Estimates from a network trained on simulations (not calculations)

When amorphous Si61Li20B19 oxide is calculated with ML-DFT-r2SCAN (remark: a learned potential made the glass), the ε(0) is 4.6. When amorphous Ge80Sc20 oxynitride with 58% N is calculated with ML-DFT-r2SCAN (remark: a learned potential made the glass), the ε(0) is 13. We ran ML-DFT-r2SCAN on a-GeSe (atomic ratio Ge:Se = 53:47) (remark: a learned potential made the glass) and found that its ε(0) is 21. When amorphous Ir94Ti6 oxide is calculated with ML-DFT-r2SCAN (remark: a learned potential made the glass), the ε(0) is 15. We ran ML-DFT-r2SCAN on a-Sn₁₉Hf₁₄.₃O₆₆.₇ (remark: a learned potential made the glass) and found that its ε(0) is 16. When a-Te₂₅.₉Ti₅.₂Mg₃.₄O₆₅.₅ is calculated with ML-DFT-r2SCAN (remark: a learned potential made the glass), the ε(0) is 22. When a-GaSbTe (atomic ratio Ga:Sb:Te = 25:34:41) is calculated with ML-DFT-r2SCAN (remark: a learned potential made the glass), the ε(0) is 28. We ran ML-DFT-r2SCAN on amorphous Sb14Ge4Se82 (remark: a learned potential made the glass) and found that its ε(0) is 13. We ran ML-DFT-r2SCAN on a-In₂₁.₆Sn₇.₆Ge₄W₂.₉O₆₄ (remark: a learned potential made the glass) and found that its ε(0) is 15. We ran ML-DFT-r2SCAN on a-Y₄₀Ga₆O₂₄.₃N₂₉.₇ (remark: a learned potential made the glass) and found that its ε(0) is 21. We ran ML-DFT-r2SCAN on a-Si₂₉.₁La₆.₈O₅₅.₁N₉ (remark: a learned potential made the glass) and found that its ε(0) is 8. When a-Si₁₆.₆B₁₅.₂P₃.₅O₆₄.₇ is calculated with ML-DFT-r2SCAN (remark: a learned potential made the glass), the ε(0) is 3.7. When a-Zn₁₉.₁Hf₁₁.₂In₁₁.₂O₅₈.₄ is calculated with ML-DFT-r2SCAN (remark: a learned potential made the glass), the ε(0) is 16. We ran ML-DFT-r2SCAN on a-Al₂₈.₆Ta₇.₁Sc₁.₅O₆₂.₈ (remark: a learned potential made the glass) and found that its ε(0) is 11. When a-Y₁₅.₃Hf₁₃.₁B₉O₆₂.₆ is calculated with ML-DFT-r2SCAN (remark: a learned potential made the glass), the ε(0) is 16. We ran ML-DFT-r2SCAN on a-Si₁₈.₃Hf₁₀Ca₇.₅O₆₄.₂ (remark: a learned potential made the glass) and found that its ε(0) is 9.